Machine-learning estimates, not calculations

With ML-HSE06, we obtain for Si on Hf's site next to interstitial Be in monoclinic HfO2 (space group P21/c) a pairing energy (energy released on pairing) for Si_Hf⁰ + Be_i²⁺ → (Si_Hf–Be_i)²⁺ of 1.22 eV.
Calculations on O on C's site next to Ti on C's site in C (space group Fd-3m) with estimated HSE06 yield a pairing energy (energy released on pairing) for O_C⁺ + Ti_C⁰ → (O_C–Ti_C)⁺ of 3.27 eV.
With surrogate HSE06, we obtain for the vacancy-Li pair (V_Ga–Li_Ga) in wurtzite gallium(III) nitride (space group P63mc) a pairing energy (energy released on pairing) for Li_Ga⁰ + V_Ga⁺ → (Li_Ga–V_Ga)⁺ of 1.85 eV.
Calculations on the Li-vacancy pair (Li_i–V_Zr) in monoclinic zirconium oxide (space group P21/c) with surrogate HSE06 yield a pairing energy (energy released on pairing) for n-type limit, E_F = E_c of 2.89 eV.
With ML-estimated HSE06, we obtain for the P-Ga pair (P_Ti–Ga_Ti) in rutile titania (space group P42/mnm) a pairing energy (energy released on pairing) for Ga_Ti⁻ + P_Ti⁺ → (Ga_Ti–P_Ti)⁰ of 0.2 eV.
With ML-HSE06, we obtain for the H-Co pair (H_i–Co_i) in alpha-aluminium oxide a pairing energy (energy released on pairing) for neutral defects of 3.15 eV.
Calculations on the Fe-Mg pair (Fe_i–Mg_La) in hexagonal lanthanum(III) oxide (space group P-3m1) with surrogate HSE06 yield a pairing energy (energy released on pairing) for Mg_La⁻ + Fe_i³⁺ → (Mg_La–Fe_i)²⁺ of 1.3 eV.
With estimated HSE06, we obtain for the Ni-Cu pair (Ni_i–Cu_i) in diamond cubic silicon (space group Fd-3m) a pairing energy (energy released on pairing) for Cu_i⁰ + Ni_i⁰ → (Cu_i–Ni_i)⁰ of 0.18 eV.
Calculations on the Cl-C pair (Cl_As–C_Ga) in zincblende gallium(III) arsenide (space group F-43m) with surrogate HSE06 yield a pairing energy (energy released on pairing) for C_Ga⁰ + Cl_As⁰ → (C_Ga–Cl_As)⁰ of 1.57 eV.
With ML-estimated HSE06, we obtain for the Ti-As pair (Ti_Mg–As_O) in magnesia (space group Fm-3m) a pairing energy (energy released on pairing) for As_O²⁺ + Ti_Mg²⁺ → (As_O–Ti_Mg)⁴⁺ of -0.91 eV.
Calculations on the Cu-Zr pair (Cu_i–Zr_Ga) in zincblende gallium antimonide with ML-estimated HSE06 yield a pairing energy (energy released on pairing) for Zr_Ga⁺ + Cu_i⁺ → (Zr_Ga–Cu_i)²⁺ of -0.12 eV.
With ML-predicted HSE06, we obtain for the Sn-C pair (Sn_Si–C_Si) in beta-silicon nitride a pairing energy (energy released on pairing) for C_Si²⁻ + Sn_Si⁰ → (C_Si–Sn_Si)²⁻ of 1.06 eV.
With ML-predicted HSE06, we obtain for the Sn-B pair (Sn_C–B_Si) in 3C-silicon carbide (space group F-43m) a pairing energy (energy released on pairing) for B_Si⁰ + Sn_C⁺ → (B_Si–Sn_C)⁺ of 2.99 eV.
With ML-estimated HSE06, we obtain for the H-Ti pair (H_i–Ti_Ga) in monoclinic gallia a pairing energy (energy released on pairing) for Ti_Ga⁰ + H_i⁺ → (Ti_Ga–H_i)⁺ of 0.02 eV.
With ML-estimated HSE06, we obtain for the Cu-Cu pair (Cu_Ge–Cu_Ge) in hexagonal germanium oxide a pairing energy (energy released on pairing) for Cu_Ge⁰ + Cu_Ge⁺ → (Cu_Ge–Cu_Ge)⁺ of 1.74 eV.
Calculations on the complex formed by Cu incorporated on the B sublattice and a K interstitial in h-BN (space group P6$_{3}$/mmc) with estimated HSE06 yield a pairing energy (energy released on pairing) for Cu_B⁻ + K_i⁺ → (Cu_B–K_i)⁰ of 2.07 eV.
Calculations on the Co-C pair (Co_i–C_F) in calcium fluoride (space group Fm-3m) with surrogate HSE06 yield a pairing energy (energy released on pairing) for C_F³⁺ + Co_i⁺ → (C_F–Co_i)⁴⁺ of -0.01 eV.
Calculations on the Cr-Nb pair (Cr_i–Nb_Al) in wurtzite aluminum nitride with ML-predicted HSE06 yield a pairing energy (energy released on pairing) for Nb_Al²⁺ + Cr_i⁺ → (Nb_Al–Cr_i)³⁺ of -0.74 eV.
With ML-HSE06, we obtain for the H-I pair (H_i–I_O) in cuprite (dicopper oxide) a pairing energy (energy released on pairing) for I_O⁺ + H_i⁺ → (I_O–H_i)²⁺ of -0.2 eV.
Calculations on the Sr-P pair (Sr_Hf–P_Hf) in HZO (space group Pc) (ordered alloy) with surrogate HSE06 yield a pairing energy (energy released on pairing) for P_Hf⁻ + Sr_Hf²⁻ → (P_Hf–Sr_Hf)³⁻ of 0.23 eV.
Calculations on the Ta-N pair (Ta_Si–N_O) in zircon-type hafnium orthosilicate with estimated HSE06 yield a pairing energy (energy released on pairing) for N_O⁴⁺ + Ta_Si⁺ → (N_O–Ta_Si)⁵⁺ of -0.89 eV.